Task: estimate the ML-PBEsol+SOC result for YbCd2 [P6_3/mmc].
Answer: bulk resistivity at room temperature 20 μΩ·cm

Task: estimate the ML-r²SCAN result for Co2TiIn [Fm-3m].
Answer: Drude plasma frequency 3.6 eV

Q: What does ML-r2SCAN on a learned potential's paths give for migration of the C vacancy in ZrTiC [R3m] (path: the easiest)?
A: The Em is 2.9 eV.

Task: estimate the ML-r²SCAN result for BaCu8Mg2V6O26 [Pm].
Answer: hole mass 12 m_0

Q: What does ML-r²SCAN give for the (113) surface of V4Mo3Au [P4/mmm]?
A: The specific surface energy is 2.7 J m-2.

Q: What does ML-r2SCAN+U give for Mg3N2 [I4/mmm]?
A: The bulk modulus K is 114 GPa.

Task: estimate the ML-r2SCAN+rVV10 with HSE06 band edges result for Cl at the O position in SnHPO4 [P2_1/c] (remark: further charges may be stable).
Answer: acceptor level (0/−) above Ev 2.5 eV

Task: estimate the ML-r²SCAN result for ZrNiAl2 [P4/mmm].
Answer: Drude plasma frequency 4.6 eV

Q: What does ML-r²SCAN give for the (001) surface of FeC6N6H4 [P2_1/c]?
A: The specific surface energy is 0.2 J m-2.

Task: estimate the ML-BEEF-vdW, on RPBE's structures result for the (121) surface of Y3Ag4Zr4 [Immm].
Answer: ΔE_OOH* (BEEF-vdW) 1.3 eV

Q: What does ML-r²SCAN give for a Pd3B/InAlAs2(110) Schottky contact?
A: The interfacial energy γ is 0.3 J m-2.

Task: estimate the ML-r²SCAN result for La2Be2GeO7 [P-42_1m].
Answer: rigidity modulus 75 GPa